A fitted model's guesses for materials that may not exist (not calculations).

## Cd$_4$Si$_2$Pb$_3$S$_{11}$ (space group I222, orthorhombic)
ML-G0W0 with spin-orbit coupling results
predicted band gap: 2.79 eV

## MgZn$_5$O$_6$ (space group C2, monoclinic)
ML-HSE06 results
predicted band gap: 2.89 eV

## NaMn$_3$Cr$_3$O$_{12}$ (space group Cmme, orthorhombic)
ML-HSE06 results
predicted band gap: 1.33 eV

## TlBaSBr (space group R3m, rhombohedral)
ML-HSE06 results
predicted band gap: 3.37 eV

## C10H5IO3 (space group P-1)
ML-HSE06 results
predicted band gap: 3.03 eV

## Sr$_{11}$Cd$_6$Sb$_{12}$ (space group C2/m, monoclinic)
ML-HSE06 results
predicted band gap: 0.62 eV

## MgMnSiO4 (space group P1)
ML-GW (G0W0@r2SCAN) results
predicted band gap: 4.99 eV

## NaAlSiSe4 (space group I-4)
ML-HSEsol results
predicted band gap: 3.82 eV

## NiInAlO$_4$ (space group P222$_1$, orthorhombic)
ML-HSE06 results
predicted band gap: 3.37 eV

## KLiMo$_3$O$_{10}$ (space group Pnma, orthorhombic)
ML-HSE06 results
predicted band gap: 4.10 eV

## Zr7Sn15TaMoO48 (space group P1)
ML-HSE06 results
predicted band gap: 2.07 eV

## Cs$_5$As$_2$P$_3$S$_{10}$O$_3$F$_2$ (space group Immm, orthorhombic)
ML-HSE06 results
predicted band gap: 3.54 eV

## Na$_3$B$_7$O$_{12}$ (space group F$\bar{4}$3c, cubic)
ML-HSE06 results
predicted band gap: 7.07 eV

## RaAcZnO$_4$ (space group Pm, monoclinic)
ML-HSE06 results
predicted band gap: 0.13 eV

## CuAl2Se4 (space group Fd-3m)
ML-GW (G0W0@r2SCAN) results
predicted band gap: 0.25 eV

## CoSc$_{17}$Ir$_6$O$_{36}$ (space group P1, triclinic)
ML-HSE06 results
predicted band gap: 2.77 eV

## magnesium zirconate (MgZrO$_3$) (space group R$\bar{3}$, rhombohedral)
ML-DD-r2SCANH with spin-orbit coupling results
predicted band gap: 7.52 eV

## La2AgInS5 (space group Cmc21)
ML-HSE06 results
predicted band gap: 1.91 eV

## LaTe$_5$Bi$_4$ (space group C2/m, monoclinic)
ML-HSE06 results
predicted band gap: 0.00 eV

## Ge$_7$MoTe$_{16}$ (space group C2, monoclinic)
ML-HSE06 results
predicted band gap: 0.61 eV

## Zn3Ti2O6(OH)2·2H2O (space group Cc)
ML-HSE06 results
predicted band gap: 4.95 eV

## NaVCu$_2$AuF$_{12}$ (space group P2$_1$/m, monoclinic)
ML-HSE06 results
predicted band gap: 2.97 eV

## Mg$_5$Cd$_2$Hg$_3$Se$_{10}$ (space group R32, rhombohedral)
ML-HSE06 results
predicted band gap: 1.68 eV

## Ca$_2$Mg$_4$Cu$_9$O$_{15}$ (space group Cmcm, orthorhombic)
ML-HSE06 results
predicted band gap: 2.81 eV

## Er2YbS4 (space group P63mc)
ML-HSE06 results
remark: 4f levels left out
predicted band gap: 1.21 eV

## KNaTl2O2 (space group Pmc21)
ML-HSE06+D3 results
predicted band gap: 1.76 eV

## MgAl$_2$B$_{28}$ (space group Cmc2$_1$, orthorhombic)
ML-HSE06 results
predicted band gap: 1.36 eV

## C$_8$H$_{21}$O$_4$AsS (space group P$\bar{1}$, triclinic)
ML-HSE06 results
predicted band gap: 6.47 eV

## Ti$_3$Ni$_2$Si$_4$ (space group Pmm2, orthorhombic)
ML-HSE06 results
predicted band gap: 0.00 eV

## Ba3Mg3N4 (space group P1)
ML-HSE06 results
predicted band gap: 1.82 eV

## Cs$_2$PoSe$_4$ (space group C2/m, monoclinic)
ML-HSE06 results
predicted band gap: 1.65 eV

## Cs$_2$RbYH$_6$ (space group Fm$\bar{3}$m, cubic)
ML-HSE06 results
predicted band gap: 3.84 eV